germanium selenide (100) [Pnma]/silicon(100) [Fd-3m] heterostructure, lattice match 2
functional: ML-r2SCAN+rVV10 with HSE06 band edges
conduction offset (film less substrate): 0.10 eV

Sc2GeP (space group Cmcm)
functional: ML-r²SCAN
rms Fermi velocity: 4.59 ×10⁵ m/s

monoclinic (NO)F·3HF (space group No. 9)
functional: ML-r2SCAN+rVV10 shifted to the HSE06 gap
onset of direct absorption at 1 per μm: 6.22 eV

orthorhombic Rb2Bi(IO3)5 (space group No. 39)
functional: ML-r²SCAN
estimated least direct gap with spin-orbit coupling: 3.23 eV

monoclinic B10C5S3O2 (space group No. 15), at 300 K
functional: ML-r²SCAN
isochoric heat capacity: 2.04 MJ/(m³ K)

Sc4OsNi2Pt (space group R-3m)
functional: ML-r²SCAN
elastic constant (C33): 220 GPa

(10-1) triclinic Ca5Nb6W4Se4S6O55 surface (space group No. 2)
functional: ML-r²SCAN
tensile surface stress averaged over directions: 0.20 N/m

Li4Ag4HgPbSe6 (space group I4/mcm)
functional: ML-r2SCAN+rVV10
cohesive energy with spin-orbit coupling: 2.98 eV/atom